Approximate values from a learned model for known or invented materials.

We ran ML-r²SCAN shifted to the HSE06 gap on KRbZnSn (P21/m) and found that its direct optical absorption coefficient α at λ = 589 nm is 39.8 per μm.
When O8SrTa2Ti (C2/c, No. 15) is calculated with ML-r²SCAN shifted to the HSE06 gap, the direct optical absorption coefficient α at λ = 589 nm is 0.0 per μm.
We ran ML-r²SCAN+U shifted to the HSE06 gap on Al7LaO12 (I4_1/acd, No. 142) and found that its direct optical absorption coefficient α at λ = 589 nm is 0.0 per μm.
When Br6Cl2Cs3Fe2Fr (R3m, No. 160) is calculated with ML-r²SCAN+U+rVV10 shifted to the HSE06 gap, the direct optical absorption coefficient α at λ = 589 nm is 0.0 per μm.